Estimates, from a fitted model

Columns: ML-estimated E_g^dir [electron volts]; ML-estimated thermal conductivity λ [W/(m K)]; ML-estimated formation enthalpy per atom [eV/atom]; ML-estimated bulk modulus B [GPa]; ML-estimated energy gap [eV]
CuSe3 is 0.88 2.15 -0.08 39 1.12
ZnIn2Se3.07Te0.93 is 1.73 1.87 -0.66 36 1.71
CsNa2Te17 is 0.75 0.56 -0.25 17 0.66
BaSr3Mn4O12 is 2.84 2.51 -2.58 120 2.30
Na2Sn2S5 is 2.48 1.20 -0.82 31 2.19
In0.0027Si0.046Sn0.0063Ge0.945 is 0.89 10.4 -0.01 73 0.71
Er2AgI7 is 3.25 0.433 -1.29 16 3.28
Sb1.85Bi0.15AsS2 is 0.89 0.82 -0.22 38 0.98
BiS0.41Se0.59I is 1.41 0.58 -0.38 24 1.32
Rb3Ba2Gd3Sc4Te14 is 1.34 0.68 -1.56 29 1.15
Sn0.25Pb0.75Br2 is 3.31 0.383 -0.92 23 3.28
Ni(SiP)3 is 1.30 7.8 -0.35 100 1.14
Ba2Sr3Te2Se3 is 3.28 2.43 -2.20 39 3.22
TaSnRh is 2.16 8.6 -0.51 170 1.37
Tl0.6Au1.4Ge2Se5 is 1.60 0.59 -0.29 27 1.61
RbCl0.9I0.1O3 is 6.06 0.87 -0.84 17 6.25